Neural-network predictions for materials that may not exist.

I4/mcm Zr2Si(101) on Fm-3m Co2MnSi(110) by ML-r²SCAN+rVV10 (remark: this method failed a lab check) → work of separation 3.52 J/m²
Ba15CaSn16O48 (I-42m) by ML-HSE → predicted band gap 2.83 eV
technetium (Fm-3m), dilute Ge solute by ML-r²SCAN → heat of solution from its element -0.33 eV
Cs2LiAu5Se6 (P42/nnm) by ML-GGA-PBEsol → bulk modulus 25.5 GPa
titanium(II) telluride (P-6m2) by ML-r²SCAN → mean linear thermal expansion at 300 K 10.9 ppm/K
Rh(111) coating on polar orthorhombic hafnia-type ZrO2(100) by ML-r²SCAN+rVV10 with HSE06 band edges → electron barrier 1.97 eV
CoSrP (P42/mmc) by ML-r²SCAN → bulk modulus 66 GPa
Ag2Hf4O9 (C2/m), interstitial O by ML-r²SCAN with HSE06 band edges (remark: further charges may be stable) → transition level above valence band (+1/0) 0.66 eV
Tl(0001) on GaN(11−20) (wurtzite structure) by ML-r²SCAN+rVV10 with HSE06 band edges → electron barrier 1.12 eV
Ga2BeGeP4 (I-42m), temperature: 300 by ML-r²SCAN+rVV10 → mean lattice thermal conductivity with one isotope of each element at 300 K by the Boltzmann equation in r2SCAN 64 W/(m K)
LiAlSiO4 (Pnma) by ML-r²SCAN → bulk modulus 144 GPa
Rb4NpPu3S8 (R-3m) by ML-r²SCAN → electronic permittivity by r2SCAN 5.67
Mo2Zr5KN8 (R-3m) by ML-r²SCAN → shear modulus 110 GPa
(100) platinic oxide surface (Pbca), from the bulk band edges by ML-r²SCAN+rVV10 → ionization energy 7.09 eV
amorphous Ti48Cu40B12 by ML-r²SCAN (remark: a learned potential made the glass; the modulus is about 15% above a fully relaxed glass's) → Young's modulus 111 GPa
Sc2Hf2O5Se2 (I4/mmm), Nb on Hf's site by ML-DD-RSH-CAM (remark: further charges may be stable) → transition level above valence band (0/-1) 2.42 eV